an AlGaNiFe(100) slab [Pmmm, no. 47] was studied in an ML model of the study of adsorption in HSE06 (starting from r2SCAN's structures), where its HSE06 adsorption energy of CO equals -1.85 eV.
Within ML-r2SCAN+rVV10, amorphous Zr72Y28 oxide (remark: a learned potential made the glass) is found to have a material density of 5.43 g/cm3.
NbZn3/c-BN(001) was studied in ML-DFT (r2SCAN), where its γ_int equals 4.26 J/m2.
Migration of the Cu interstitial in Cu6P5 [C2/c, no. 15] (path: the easiest) was studied in ML-r2SCAN on a learned potential's paths, where its activation barrier for hopping equals 0.39 eV.
Within ML-r2SCAN+rVV10, glassy Zn0.43Sn0.42Ga0.15O1.495 (remark: a learned potential made the glass) is found to have a material density of 6.11 g/cm3.
Within ML-r2SCAN+rVV10, quasi-harmonic to first order, Nb3Te4Se2 [C2/m, no. 12] is found to have an average linear CTE at 300 K (r2SCAN) of 16.5 10⁻⁶/K.
BaPb4Se5 [P-4m2] was studied in ML-r2SCAN+rVV10, where its formation enthalpy equals -0.98 eV per atom.
the interface between Ta3Lu and a-Al2O3, with 2 O/nm² at the interface was studied in ML-DFT (r2SCAN) (remark: a learned potential made the glass), where its unrelaxed work of separation equals 3.40 J/m2.
Within ML-DFT (r2SCAN), Sc2NbCo3 [R-3m] is found to have an intraband plasma energy at the r2SCAN level of 3.78 eV.
a Hf3Si2(211) slab [P4/mbm, no. 127] was studied in ML-DFT (r2SCAN), where its E_vac − EF equals 3.89 eV.
amorphous Fe86Lu14 oxide was studied in ML-DFT (r2SCAN) (remark: a learned potential made the glass), where its DC dielectric constant equals 15.4.
an Au5Se4(001) slab [P21/c, no. 14] was studied in ML-DFT (r2SCAN), where its r²SCAN adsorption energy of H equals 0.02 eV.
a TaC(100)/Bi2O3(11-1) junction was studied in ML-r2SCAN+rVV10 (remark: this method failed a lab check), where its ideal work of separation equals 1.04 J/m2.
Within ML-DFT (r2SCAN), Zr5Pb3/AlGaAs2(001) is found to have a γ_int of -0.25 J/m2.
Mg2ScLa3 [P4/mmm, no. 123] was studied in ML-DFT (r2SCAN), where its formation enthalpy equals -0.03 eV per atom.
Within ML-DFT (r2SCAN), La2CdO4 [Fd-3m, no. 227] is found to have a static dielectric constant κ of 18.2.